| compound | theory | remark | electron barrier [eV] |
|---|---|---|---|
| Pd3B(001) (Pnma)/MoS2(0001) (P63/mmc) interface | ML-r²SCAN+rVV10 with HSE06 band edges | this method failed a lab check | 0.60 |
| Fm-3m TiC(100) on P-4m2 InGaP2(100) [zincblende (110)] | ML-r²SCAN+rVV10 with HSE06 band edges | this method failed a lab check | 0.79 |
| NbTe4(100) (P4/mcc)/AgCu2PS4(010) (Pmn21) interface | ML-r²SCAN+rVV10 with HSE06 band edges | this method failed a lab check | 1.66 |
| Ta2C(01-11) (P-3m1)/BN(0001) (P63/mmc) interface, lattice match 2 | ML-r²SCAN+rVV10 with HSE06 band edges | this method failed a lab check | 2.56 |
| HfTe3(001) (P21/m)/BaWO4(101) (I41/a) interface | ML-r²SCAN+rVV10 with HSE06 band edges | this method failed a lab check | 4.44 |
| PtSn(10-10) (P63/mmc)/PbTi3O7(001) (P21/m) interface | ML-r²SCAN+rVV10 with HSE06 band edges | this method failed a lab check | 0.75 |
| Ni3Sn4(100) (C2/m)/HfO2(210) (Pca21) interface | ML-r²SCAN+rVV10 with HSE06 band edges | this method failed a lab check | 2.25 |
| Pm-3m YZn(111) on P41212 SiO2(101) | ML-r²SCAN+rVV10 with HSE06 band edges | this method failed a lab check | 2.16 |
| NbPd3(112) (I4/mmm)/Si2N2O(110) (Cmc21) interface | ML-r²SCAN+rVV10 with HSE06 band edges | this method failed a lab check | 3.98 |
| Pm-3m SrMg(110) on F-43m ZnTe(110) | ML-r²SCAN+rVV10 with HSE06 band edges | this method failed a lab check | 0.90 |
| Al(100) (Fm-3m)/GaGeTe(0001) (R-3m) interface | ML-r²SCAN+rVV10 with HSE06 band edges | this method failed a lab check | 0.39 |
| NiSi2(111) (Fm-3m)/SrZnO2(100) (Pnma) interface | ML-r²SCAN+rVV10 with HSE06 band edges | this method failed a lab check | 1.40 |
| In(001) (I4/mmm)/ZnGeAs2(110) (I-42d) interface | ML-r²SCAN+rVV10 with HSE06 band edges | this method failed a lab check | 0.67 |
| LaSn3(100) (Pm-3m)/Ag2O3(010) (Fdd2) interface | ML-r²SCAN+rVV10 with HSE06 band edges | this method failed a lab check | 0.12 |
| MnAs(10-10) (P63/mmc)/AlSb(111)B (F-43m) interface, lattice match 2 | ML-r²SCAN+rVV10 with HSE06 band edges | this method failed a lab check | 1.13 |
| NiSb2(110) (Pnnm)/YF3(010) (Pnma) interface | ML-r²SCAN+rVV10 with HSE06 band edges | this method failed a lab check | 4.11 |